Machine-learning estimates, not calculations

Fm-3m TbTe(100) on P63/mmc LiO(10-10); surrogate r²SCAN+rVV10 (remark: this method failed a lab check: work of separation); ideal work of separation 1.72 J/m^2
cubic LaSn3(100)/cubic SrN2O6(100) junction; surrogate r²SCAN+rVV10 (remark: this method failed a lab check: work of separation); ideal work of separation 0.92 J/m^2
Pnma ScAlO3(100) on P3121 AlAsO4(01-12); surrogate r²SCAN+rVV10; ideal work of separation 1.79 J/m^2
cubic Rh(111)/cubic SrCl2(111) junction; surrogate r²SCAN+rVV10 (remark: this method failed a lab check: work of separation); ideal work of separation 0.71 J/m^2
hexagonal Hf5Si3(0001)/orthorhombic RuGa2(001) junction; surrogate r²SCAN+rVV10 (remark: this method failed a lab check: work of separation); ideal work of separation 3.44 J/m^2
I4/mcm Ta2Ni(110) on P42/mnm TaO2(101); surrogate r²SCAN+rVV10; ideal work of separation 3.67 J/m^2
hexagonal Hf(0001)/cubic InAs(110) junction; surrogate r²SCAN+rVV10 (remark: this method failed a lab check: work of separation); ideal work of separation 2.31 J/m^2
Pnma Pt3Ge2(001) on Pmn21 AgCu2PS4(010); surrogate r²SCAN+rVV10 (remark: this method failed a lab check: work of separation); ideal work of separation 0.6 J/m^2
monoclinic Ni3Sn4(100)/cubic PaAs(100) junction; surrogate r²SCAN+rVV10; ideal work of separation 2.47 J/m^2
tetragonal AgLaOS(001)/cubic TaRuSb(100) junction; surrogate r²SCAN+rVV10; ideal work of separation 2.03 J/m^2
hexagonal Tc(10-10)/cubic TiIr3(100) junction; surrogate r²SCAN+rVV10; ideal work of separation 5.82 J/m^2
cubic YPt3(100)/orthorhombic Ru5Si3(100) junction; surrogate r²SCAN+rVV10; ideal work of separation 4.21 J/m^2
trigonal Ba3MgNb2O9(01-11)/tetragonal BaTiO3(100) junction; surrogate r²SCAN+rVV10; ideal work of separation 2.86 J/m^2
cubic V3Ge(110)/orthorhombic AlTaO4(010) junction; surrogate r²SCAN+rVV10 (remark: this method failed a lab check: work of separation); ideal work of separation 2.44 J/m^2
orthorhombic ZrSi(010)/tetragonal NbGa3(101) junction; surrogate r²SCAN+rVV10; ideal work of separation 2.82 J/m^2
orthorhombic Ba3GeO(010)/tetragonal SrWO4(001) junction; surrogate r²SCAN+rVV10; ideal work of separation 0.85 J/m^2
cubic YNi2(110)/orthorhombic HfSi2(010) junction; surrogate r²SCAN+rVV10; ideal work of separation 4.15 J/m^2
cubic PdCu3(100)/cubic Ta(110) junction; surrogate r²SCAN+rVV10; ideal work of separation 4.4 J/m^2
tetragonal Nb3Si(100)/cubic Cs2SnCl6(100) junction; surrogate r²SCAN+rVV10 (remark: this method failed a lab check: work of separation); ideal work of separation 0.91 J/m^2
TaN(11-20) [P-6m2]/cubic RuAl(100) junction; surrogate r²SCAN+rVV10; ideal work of separation 5.5 J/m^2
cubic CrN(100)/cubic CdTe(100) junction; surrogate r²SCAN+rVV10; ideal work of separation 0.66 J/m^2
hexagonal Ti2AlN(0001)/hexagonal NbN(10-11) junction; surrogate r²SCAN+rVV10; ideal work of separation 4.01 J/m^2
orthorhombic Zn2SnO4(010) [spinel (110)]/rhombohedral RbTmS2(10-14) junction; surrogate r²SCAN+rVV10; ideal work of separation 1.43 J/m^2
cubic Si(100)/cubic CaS(100) junction; surrogate r²SCAN+rVV10; ideal work of separation 1.1 J/m^2